formula, method, remark, interface separation energy [J/m^2]
Ga(010) on NiSi2(111) (fluorite structure), ML-r²SCAN+rVV10, this method failed a lab check, 1.9
Ca(111) coating on WO₂(111), ML-r²SCAN+rVV10, this method failed a lab check, 2.4
CuZn(110) coating on CaTiO₃(001), ML-r²SCAN+rVV10, this method failed a lab check, 0.9
In(101) coating on TiSi(110), ML-r²SCAN+rVV10, this method failed a lab check, 1.5
Pt3Sn(111) on LiYF4(101) (scheelite structure), ML-r²SCAN+rVV10, this method failed a lab check, 0.5
TiAl(101) on Mo-ended Mo3Si(110) (A15 structure), ML-r²SCAN+rVV10, this method failed a lab check, 4.2
Ag(111) coating on IrSi(010), ML-r²SCAN+rVV10, this method failed a lab check, 2.5
Cr(110) on NbC(110) (rock salt structure), ML-r²SCAN+rVV10, this method failed a lab check, 4.5
Mo(110) coating on NaTaO₃(001), ML-r²SCAN+rVV10, this method failed a lab check, 1.9
Al₃Sc(111) coating on MgCO₃(10−14), ML-r²SCAN+rVV10, this method failed a lab check, 0.5
Tl(0001) coating on RuB₂(210), ML-r²SCAN+rVV10, this method failed a lab check, 1.6
Ir(001) coating on NaF(001), ML-r²SCAN+rVV10, this method failed a lab check, 0.4
Y(0001) coating on HfN(110), ML-r²SCAN+rVV10, this method failed a lab check, 3.6
Os(0001) on MgTiO3(10−14) (ilmenite structure), ML-r²SCAN+rVV10, this method failed a lab check, 1.4
Cr(110) coating on MgTiO₃(0001), ML-r²SCAN+rVV10, this method failed a lab check, 1.3
Sb(0001) on O-ended PdCoO2(0001) (delafossite structure), ML-r²SCAN+rVV10, this method failed a lab check, 1.5
Al₃Sc(111) coating on LaOBr(001), ML-r²SCAN+rVV10, this method failed a lab check, 0.3
Na(110) coating on Ta₂C(01−11), ML-r²SCAN+rVV10, this method failed a lab check, 1.2
Al₃Sc(111) coating on TaSi₂(10−11), ML-r²SCAN+rVV10, this method failed a lab check, 2.7
Co(0001) coating on α-cristobalite-type SiO₂(001), ML-r²SCAN+rVV10, this method failed a lab check, 2.0
Al(001) coating on MoC(10−10), ML-r²SCAN+rVV10, this method failed a lab check, 3.7
CuAu(101) on MoO2(100) (tugarinovite structure), ML-r²SCAN+rVV10, this method failed a lab check, 1.2
Cd(0001) on S-ended Ti2SC(0001) (211 MAX structure), ML-r²SCAN+rVV10, this method failed a lab check, 1.1
TiAl(101) coating on CaWO₄(001), ML-r²SCAN+rVV10, this method failed a lab check, 1.4
Pt(111) coating on Nb-ended Nb₂AlC(0001), ML-r²SCAN+rVV10, this method failed a lab check, 6.1
Ag(111) coating on Pt₂Si(101), ML-r²SCAN+rVV10, this method failed a lab check, 2.3
Rh(111) coating on MoB(112), ML-r²SCAN+rVV10, this method failed a lab check, 4.9
Au(001) coating on ThO₂(110), ML-r²SCAN+rVV10, this method failed a lab check, 0.9
K(110) coating on corundum-type Ga₂O₃(0001), ML-r²SCAN+rVV10, this method failed a lab check, 1.2
Sc(0001) on TiSi2(001) (C54 structure), ML-r²SCAN+rVV10, this method failed a lab check, 3.5
TiN(001) coating on LiGaO₂(100), ML-r²SCAN+rVV10, this method failed a lab check, 2.0
Ta(110) coating on ε-TaN-type TaN(10−11), ML-r²SCAN+rVV10, this method failed a lab check, 4.3